Estimates, from a fitted model

Columns: ML-estimated band gap [electronvolts]; ML-estimated energy of formation [eV/atom]; ML-estimated Debye temperature [K]; ML-estimated total thermal conductivity [W/(m K)]; ML-estimated highest optical mode frequency [meV]
Cs2RbYI6 | 3.85 -1.7 103 0.452 20.0
Li0.94Na0.06NbF6 | 6.47 -3.3 299 1.91 86.2
TbSeI | 2.78 -1.9 158 1.66 24.8
CeAgO2 | 2.78 -2.5 271 3.73 67.4
Ni0.99Mg0.01O | 3.81 -1.3 600 24.7 53.7
Ba2YInS5 | 2.98 -2.0 259 1.05 46.4
Na4CdAs2 | 1.17 -0.48 233 1.63 32.9
La6O14Ti3 | 4.28 -3.7 407 3.25 94.9